{"formula": "Mg₄Sb₂Te", "sg": "#227", "xc": "ML-r2SCAN+rVV10", "density [g/cm³]": 3.58}
{"formula": "CrNi₃", "sg": "#221", "xc": "ML-r2SCAN", "magnetisation [T]": 0.626}
{"formula": "KBeScS₃", "sg": "#63", "xc": "ML-r2SCAN+rVV10", "vibrational free energy (200 K) [meV/atom]": 31.0}
{"formula": "Po₂ZnBi₂", "sg": "#72", "xc": "ML-r2SCAN+rVV10", "interband ε2 (1.5 eV)": 26.6}
{"formula": "KLi₂SiSe₃S", "sg": "#9", "xc": "ML-r2SCAN+rVV10", "highest longitudinal phonon frequency at gamma [cm-1]": 542}
{"formula": "MgCrCd2Ge3N8", "sg": "Pmn21", "xc": "ML-r2SCAN", "largest thickness coupling k2 [%]": 1.45}
{"formula": "CaTi", "sg": "Cmcm", "xc": "ML-r2SCAN", "interband ε2 (1 eV)": 28.3}
{"formula": "Mo₃B₄O₁₅", "sg": "#6", "xc": "ML-r2SCAN", "estimated gap slope with log volume [eV]": 0.11}